At the ML-r²SCAN level, FeAsO3 in C2/m shows a cohesive energy of the solid of 4.56 eV atom⁻¹. At the ML-r²SCAN level, Ba11Ga8Ag2Sn in P4/mmm shows a cohesive energy of the solid of 2.87 eV atom⁻¹. According to ML-r²SCAN, K2Al3Pd9P7 in P-6 has a cohesive energy of the solid of 4.06 eV atom⁻¹. According to ML-r²SCAN+rVV10, SnZnBaGe6O13 in Pbcn has a cohesive energy of the solid of 4.96 eV atom⁻¹. At the ML-r²SCAN level, Al2Mn3Si2 in C2/m shows a cohesive energy of the solid of 4.03 eV atom⁻¹. At the ML-r²SCAN level, MnSi4O10 in P-1 shows a cohesive energy of the solid of 6.07 eV atom⁻¹. According to ML-r²SCAN, Ir3Gd2Ge5 in Ibam has a cohesive energy of the solid of 5.69 eV atom⁻¹. According to ML-r²SCAN, TaZr3Ti2N6 in C2/m has a cohesive energy of the solid of 7.06 eV atom⁻¹. At the ML-r²SCAN level, Co4Mg8Sr in I4/mmm shows a cohesive energy of the solid of 2.59 eV atom⁻¹. According to ML-r²SCAN, MnSn4 in I4/m has a cohesive energy of the solid of 3.13 eV atom⁻¹. At the ML-r²SCAN level, Au2Al5Ru2 in P-1 shows a cohesive energy of the solid of 4.73 eV atom⁻¹. At the ML-r²SCAN level, GaPt4YSc2 in R-3m shows a cohesive energy of the solid of 5.90 eV atom⁻¹. According to ML-r²SCAN+rVV10, SnPdSe4 in C2/m has a cohesive energy of the solid of 3.52 eV atom⁻¹. According to ML-r²SCAN, ordered Ba0.5Ca0.5CuSe2 in Amm2 has a cohesive energy of the solid of 3.93 eV atom⁻¹. At the ML-r²SCAN level, Pt3RhMg2 in Cmmm shows a cohesive energy of the solid of 4.97 eV atom⁻¹. At the ML-r²SCAN level, PbTl3Li4 in I4/mmm shows a cohesive energy of the solid of 2.14 eV atom⁻¹. According to ML-r²SCAN, Al4YGe2 in Cmc21 has a cohesive energy of the solid of 3.98 eV atom⁻¹. According to ML-r²SCAN+rVV10, CdSr2Sb4 in P-4m2 has a cohesive energy of the solid of 3.03 eV atom⁻¹. At the ML-r²SCAN level, EuSrGe2N4 in I-4 shows a cohesive energy of the solid of 4.57 eV atom⁻¹. According to ML-r²SCAN, As3Ga2O4 in P-3m1 has a cohesive energy of the solid of 4.12 eV atom⁻¹. At the ML-r²SCAN level, Fe8Mn2Si in Immm shows a cohesive energy of the solid of 4.37 eV atom⁻¹. At the ML-r²SCAN level, Pt14Pd2Ag7InZn16 in C2 shows a cohesive energy of the solid of 3.72 eV atom⁻¹. At the ML-r²SCAN+rVV10 level, Cs2RuTaP2 in P-4m2 shows a cohesive energy of the solid of 4.51 eV atom⁻¹. At the ML-r²SCAN+rVV10 level, Tl8Cd9Se8Cl10 in I213 shows a cohesive energy of the solid of 2.80 eV atom⁻¹. At the ML-r²SCAN level, Ta4Si8Ni3GeRu in C2/m shows a cohesive energy of the solid of 5.96 eV atom⁻¹. At the ML-r²SCAN+rVV10 level, Zn2Li2SiSe5 in Pnma shows a cohesive energy of the solid of 3.41 eV atom⁻¹. At the ML-r²SCAN level, PdNi2Ge in P4/mmm shows a cohesive energy of the solid of 4.54 eV atom⁻¹. At the ML-r²SCAN level, Ni2BAl in Fm-3m shows a cohesive energy of the solid of 5.18 eV atom⁻¹. According to ML-r²SCAN, Cu3Fe2GaNb6Ca6 in I-4 has a cohesive energy of the solid of 4.11 eV atom⁻¹. At the ML-r²SCAN+rVV10 level, SrBi2SnSe4 in P2/m shows a cohesive energy of the solid of 3.47 eV atom⁻¹. At the ML-r²SCAN level, NiSr2Sc6 in Immm shows a cohesive energy of the solid of 3.55 eV atom⁻¹. According to ML-r²SCAN, SrMgGa2O5 in Pbca has a cohesive energy of the solid of 5.12 eV atom⁻¹.